Machine-learning estimates, not calculations

## GaN, O on the N site paired with a N vacancy with charge +4, wurtzite
ML-estimated r2SCAN results
rate-limiting migration barrier: 2.4 eV